formula  symmetry  system  method  remark  (0/+) charge transition level above the VBM [eV]
AgGeP₃Si  Cc, #9  Pᵢ  ML-HSE06  further charges may be stable  0.23